Machine-learning estimates for known or invented materials.

With ML-r2SCAN+rVV10 shifted to the HSE06 gap, we obtain for triclinic Si11H15N3O6 [P-1, No. 2] a birefringence (λ = 589 nm) of 0.073.